NiAl (110) bonded to CdF2 (110)
functional: ML-r2SCAN+rVV10 with HSE06 band edges
electron barrier: 0.13 eV

Te0.54Se0.29Ge0.17 glass
functional: ML-r2SCAN+rVV10
remark: a learned potential made the glass
density: 5.07 g/cm³

SrCa7Sc8NiAu7 (space group No. 129)
functional: ML-r2SCAN
shear modulus: 18.5 GPa

Cu2Cr3O10 (space group P21/c), neutral O vacancy, O-rich
functional: ML-r2SCAN
formation energy: 1.98 eV

RaPd2Sn (space group No. 59)
functional: ML-r2SCAN
estimated band gap: 0.00 eV

crystalline MoTi/a-ZrO2 stack
functional: ML-r2SCAN
remark: a learned potential made the glass; this method failed a lab check
effective work function: 3.68 eV

body-centered tetragonal In, Ni as a dilute alloying solute
functional: ML-r2SCAN
heat of solution from its element: 0.95 eV

β-Ta2N (0001)/corundum-type Mg4Nb2O9 (0001)
functional: ML-r2SCAN+rVV10 with HSE06 band edges
remark: this method failed a lab check
electron barrier: 0.50 eV

C10H20O3S2 (space group P-1)
functional: ML-r2SCAN+rVV10
mean electron effective mass: 4.8 electron masses

ZrPd3 on AlGaN2(10-10)
functional: ML-r2SCAN with HSE06 band edges
remark: this method failed a lab check
electron barrier: 1.83 eV

LaRu4Mg12 (space group No. 204)
functional: ML-r2SCAN
remark: without LO-TO splitting
highest zone-center phonon frequency: 320 cm⁻¹

Cs2WO4 (space group No. 12)
functional: ML-r2SCAN
electronic permittivity: 2.67